Machine-learning estimates, not calculations

We ran estimated r²SCAN+rVV10 on SnTe (100) (Fm-3m) on a PdS (001) (P4_2/m) substrate and found that its work of separation is 1.05 J/m².

When Al(111) on Ca-ended CaZrO3(010) (orthorhombic perovskite structure) is calculated with estimated r²SCAN+rVV10 (remark: this method failed a lab check: a work of adhesion's change between two substrates), the work of separation is 1.22 J/m².

When SrPd5 (10-10) (P6/mmm) on a TiO2 (101) (P4_2/mnm) substrate is calculated with estimated r²SCAN+rVV10 (remark: this method failed a lab check: work of separation), the work of separation is 1.56 J/m².

We ran estimated r²SCAN+rVV10 on ScB2 (0001) (P6/mmm) on a Zr3Te (110) (I-4) substrate and found that its work of separation is 7.52 J/m².

When Hf2S (0001) (P6_3/mmc) on a Bi2Te2S (0001) (R-3m) substrate is calculated with estimated r²SCAN+rVV10 (remark: this method failed a lab check: work of separation), the work of separation is 1.81 J/m².

When Nb (110) (Im-3m) on a Si3Ge (112) (P-4m2) [diamond structure (110)] substrate is calculated with estimated r²SCAN+rVV10 (remark: this method failed a lab check: work of separation), the work of separation is 3.63 J/m².

When ScAlN2 (010) (Pmc2_1) [wurtzite (10-10)] on a MgBr2 (0001) (P-3m1) substrate is calculated with estimated r²SCAN+rVV10, the work of separation is 0.46 J/m².

We ran estimated r²SCAN+rVV10 on AgLaOS (001) (P4/nmm) on a SrHfO3 (101) (Pnma) substrate and found that its work of separation is 1.28 J/m².

We ran estimated r²SCAN+rVV10 on SrCN2 (01-12) (R-3m) on a Si (110) (Fd-3m) substrate and found that its work of separation is 1.34 J/m².

When Fd-3m LaRh2(111) on R-3m Y2C(0001) is calculated with estimated r²SCAN+rVV10, the work of separation is 1.98 J/m².

When Cu (100) (Fm-3m) on a Co (10-11) (P6_3/mmc) substrate is calculated with estimated r²SCAN+rVV10, the work of separation is 3.62 J/m².

When ZrRu (100) (Pm-3m) on a MgB2 (10-11) (P6/mmm) substrate is calculated with estimated r²SCAN+rVV10, the work of separation is 4.07 J/m².

When P-3m1 Co2AlSi2(11-20) on P63/mmc NbSe2(0001) is calculated with estimated r²SCAN+rVV10, the work of separation is 1.2 J/m².

When Cu3Au (111) in contact with Na2O (110) (antifluorite structure) is calculated with estimated r²SCAN+rVV10 (remark: this method failed a lab check: a work of adhesion's change between two substrates), the work of separation is 1.1 J/m².

We ran estimated r²SCAN+rVV10 on MgPd (111) (Pm-3m) on a ZnS (0001)A (P6_3mc) [4H polytype] substrate (remark: this method failed a lab check: work of separation) and found that its work of separation is 1.59 J/m².

We ran estimated r²SCAN+rVV10 on Pt (100) (Fm-3m) on a SnF4 (001) (I4/mmm) substrate (remark: this method failed a lab check: work of separation) and found that its work of separation is 0.36 J/m².

We ran estimated r²SCAN+rVV10 on ZnS (100) (F-43m) on a GaP (100) (F-43m) substrate and found that its work of separation is 2.5 J/m².

We ran estimated r²SCAN+rVV10 on LaRu2 (111) (Fd-3m) on an Os (10-11) (P6_3/mmc) substrate and found that its work of separation is 3.95 J/m².

We ran estimated r²SCAN+rVV10 on BP (110) (F-43m) on a KMgH3 (110) (Pm-3m) substrate and found that its work of separation is 1.93 J/m².

When Pm-3m KMgF3(100) on P-62m CaP(10-10) is calculated with estimated r²SCAN+rVV10, the work of separation is 0.87 J/m².

We ran estimated r²SCAN+rVV10 on P21/c Pt5Se4(001) on P63/mmc Ti2GaN(10-10) and found that its work of separation is 1.62 J/m².

When HfSe3 (001) (P2_1/m) on a XeF2 (101) (I4/mmm) substrate is calculated with estimated r²SCAN+rVV10, the work of separation is 0.19 J/m².

When Pd4S (100) (P-42_1c) on a ZnF2 (100) (P4_2/mnm) substrate is calculated with estimated r²SCAN+rVV10 (remark: this method failed a lab check: work of separation), the work of separation is 0.65 J/m².

When HfTe2 (0001) (P-3m1) on a LaSb (100) (Fm-3m) substrate is calculated with estimated r²SCAN+rVV10, the work of separation is 0.5 J/m².

When CoAl (111) (Pm-3m) on an InBi (001) (P4/nmm) substrate is calculated with estimated r²SCAN+rVV10, the work of separation is 2.75 J/m².

When PbBi2S4 (001) (Pnma) on a CsCl (100) (Pm-3m) substrate is calculated with estimated r²SCAN+rVV10, the work of separation is 0.34 J/m².

We ran estimated r²SCAN+rVV10 on LaRu2 (111) (Fd-3m) on a HfIr3 (111) (Pm-3m) substrate and found that its work of separation is 3.9 J/m².

We ran estimated r²SCAN+rVV10 on Pd4Se (001) (P-42_1c) on a HfGe2 (010) (Cmcm) substrate and found that its work of separation is 3.88 J/m².

When K (100) (Im-3m) on a CaSnO3 (10-14) (R-3) substrate is calculated with estimated r²SCAN+rVV10 (remark: this method failed a lab check: work of separation), the work of separation is 0.86 J/m².

We ran estimated r²SCAN+rVV10 on Pmn21 Ag3PS4(100) on Ibam Ba2ZnAs2(010) and found that its work of separation is 1.04 J/m².

When Pd3B (001) (Pnma) on an Au (111) (Fm-3m) substrate is calculated with estimated r²SCAN+rVV10, the work of separation is 2.47 J/m².

When Fd-3m LaRu2(100) on Pm-3m ThRh3(110) is calculated with estimated r²SCAN+rVV10, the work of separation is 3.86 J/m².